Surrogate-model predictions

I4/mcm Zr2Si(211) on I4/mcm Ir3Si(110) was studied in estimated r2SCAN+rVV10, where its work of separation equals 5.87 J/m².

Pt₂Si(100) covered by hexagonal NbN(10-12) was studied in estimated r2SCAN+rVV10, where its work of separation equals 3.86 J/m².

Within estimated r2SCAN+rVV10, Fm-3m Th(100) on P-6m2 WN(0001) is found to have a work of separation of 5.22 J/m².

Within estimated r2SCAN+rVV10, Fm-3m Co(100) on P42/mnm V8N(100) is found to have a work of separation of 5.99 J/m².

Within estimated r2SCAN+rVV10, GaF₃(10-14) covered by ScPd₃(110) (remark: this method failed a lab check: work of separation) is found to have a work of separation of 1.56 J/m².

Within estimated r2SCAN+rVV10, NbPd₃(101) covered by In(110) is found to have a work of separation of 3.11 J/m².

Within estimated r2SCAN+rVV10, Zr₃GeO₈(001) covered by InNbO₄(010) is found to have a work of separation of 2.48 J/m².

ThSe₂(001) covered by GaSb(111)A was studied in estimated r2SCAN+rVV10, where its work of separation equals 0.94 J/m².

SmRh(111) covered by TiSi₂(010) [Fddd] was studied in estimated r2SCAN+rVV10, where its work of separation equals 3.72 J/m².

Zr₃GeO₈(001) covered by CaGe₂O₅(100) was studied in estimated r2SCAN+rVV10, where its work of separation equals 1.23 J/m².

Pm-3n Nb3Sn(100) on P6/mmm LaZn5(10-10) was studied in estimated r2SCAN+rVV10, where its work of separation equals 3.07 J/m².

Bi₂Ru₂O₇(100) covered by CuAu(001) was studied in estimated r2SCAN+rVV10, where its work of separation equals 2.02 J/m².

Within estimated r2SCAN+rVV10, Imm2 Cu2GeTe3(101) on P4/mmm NbIr(101) is found to have a work of separation of 2.36 J/m².

Within estimated r2SCAN+rVV10, Mg₃Sb₂(0001) covered by HfTe₅(010) (remark: this method failed a lab check: work of separation) is found to have a work of separation of 0.4 J/m².

Within estimated r2SCAN+rVV10, PbClF(001) covered by tetragonal YSi₂(001) (remark: this method failed a lab check: work of separation) is found to have a work of separation of 0.61 J/m².

Al3Sc(111) on HfO2(101) (tetragonal zirconia structure) was studied in estimated r2SCAN+rVV10 (remark: this method failed a lab check: a work of adhesion's change between two substrates), where its work of separation equals 1.3 J/m².

LaPb₃(100) covered by Nb₅Ge₃(110) was studied in estimated r2SCAN+rVV10, where its work of separation equals 2.23 J/m².

Im-3m Fe(110) on Fd-3m Bi2Ir2O7(111) was studied in estimated r2SCAN+rVV10, where its work of separation equals 3.09 J/m².

Fd-3m YRh2(110) on Pnma NdGaO3(001) was studied in estimated r2SCAN+rVV10 (remark: this method failed a lab check: work of separation), where its work of separation equals 2.41 J/m².

ZnGeAs₂(100) covered by Cu(111) was studied in estimated r2SCAN+rVV10 (remark: this method failed a lab check: work of separation), where its work of separation equals 1.75 J/m².

Within estimated r2SCAN+rVV10, the interface between Cu(001) and CaWO₄(001) (remark: this method failed a lab check: a work of adhesion's change between two substrates) is found to have a work of separation of 0.63 J/m².

the interface between Zn(0001) and YPO₄(100) was studied in estimated r2SCAN+rVV10 (remark: this method failed a lab check: a work of adhesion's change between two substrates), where its work of separation equals 0.47 J/m².

SrGa₂Te₄(010) covered by Mo₃Ga(111) was studied in estimated r2SCAN+rVV10 (remark: this method failed a lab check: work of separation), where its work of separation equals 1.52 J/m².

Ca₂Si(001) covered by SrAgP(10-10) was studied in estimated r2SCAN+rVV10, where its work of separation equals 1.04 J/m².

CaB₂O₄(001) covered by CoO(100) was studied in estimated r2SCAN+rVV10, where its work of separation equals 0.67 J/m².

Within estimated r2SCAN+rVV10, NdZn(110) covered by Nb₄N₅(100) is found to have a work of separation of 2.39 J/m².

Sr₄P₂O(001) covered by SrS(100) was studied in estimated r2SCAN+rVV10, where its work of separation equals 0.53 J/m².

TbVO₄(110) covered by CaCrO₄(110) was studied in estimated r2SCAN+rVV10, where its work of separation equals 1.06 J/m².

RuAs₂(010) covered by Zr₂Ni(211) was studied in estimated r2SCAN+rVV10 (remark: this method failed a lab check: work of separation), where its work of separation equals 3.29 J/m².

Within estimated r2SCAN+rVV10, Sb₂Te(0001) covered by Ti₅Te₄(100) is found to have a work of separation of 0.27 J/m².

Ti₃AlC(100) covered by TiRu(100) was studied in estimated r2SCAN+rVV10, where its work of separation equals 6.37 J/m².

Within estimated r2SCAN+rVV10, FeNi₃(111) covered by Sn(110) is found to have a work of separation of 2.65 J/m².